ML-r2SCAN predicts that Al₆Pt₄Sm (No. 187) has a plasma frequency of 4.68 eV.

ML-r2SCAN gives TbInPd6Au8 (Immm) a plasma frequency of 4.39 eV.

ML-r2SCAN gives La3Rh4Cu2Al2 (P-3m1) a plasma frequency of 3.48 eV.

ML-r²SCAN+rVV10 gives CaGeAs (No. 63) a plasma frequency of 4.97 eV.

ML-r²SCAN+rVV10 predicts that Nb₂Te₆As₉S₃₀ (No. 5) has a plasma frequency of 0.65 eV.

ML-r2SCAN predicts that AgPt₆Ir (No. 123) has a plasma frequency of 5.11 eV.

ML-r2SCAN gives Ir₆Ti₇Se₈O₈ (No. 24) a plasma frequency of 1.76 eV.

ML-r2SCAN gives Cu₄CoSc (No. 216) a plasma frequency of 3.08 eV.

ML-r²SCAN+rVV10 gives Ta₃Te₂S₄ (No. 156) a plasma frequency of 1.90 eV.

ML-r2SCAN predicts that Ru₄U₂Sc₂Lu₂C₅ (No. 99) has a plasma frequency of 2.46 eV.

ML-r2SCAN predicts that SnCo₄V₄Ta₃ (No. 129) has a plasma frequency of 2.39 eV.

ML-r2SCAN gives Co₁₆Mn₂₆Si₁₃B₄ (No. 225) a plasma frequency of 1.78 eV.

ML-r2SCAN gives Ni₃₃Zn₇La₇GeSb (No. 189) a plasma frequency of 2.13 eV.

ML-r2SCAN predicts that Co₂₉Fe₁₄Zn₇Be₄Si₈ (No. 2) has a plasma frequency of 4.01 eV.

ML-r2SCAN predicts that Hf2RhPt (Pmc21) has a plasma frequency of 3.22 eV.

ML-r2SCAN predicts that Zn₃Ni₄V (No. 123) has a plasma frequency of 4.03 eV.

ML-r2SCAN predicts that RhY₂Ge₂ (No. 127) has a plasma frequency of 3.08 eV.

ML-r2SCAN predicts that Ag₂AuCa₈ (No. 12) has a plasma frequency of 2.96 eV.

ML-r²SCAN, from the Fermi surface predicts that Al₂Fe₄Y₃ (No. 2) has a mean plasma frequency of 2.14 eV.

ML-r2SCAN predicts that Ir₂Ti₂Y (No. 139) has a plasma frequency of 3.44 eV.

ML-r2SCAN gives Ni₃Nb₂Si₅ (No. 72) a plasma energy in r2SCAN of 2.40 eV.

ML-r2SCAN gives Al₂NbHf₃ (No. 164) a plasma frequency of 3.15 eV.

ML-r2SCAN gives ZnAlTi (No. 63) a plasma frequency of 3.69 eV.

ML-r2SCAN gives PtPd₃Sr₄ (No. 25) a plasma frequency of 2.01 eV.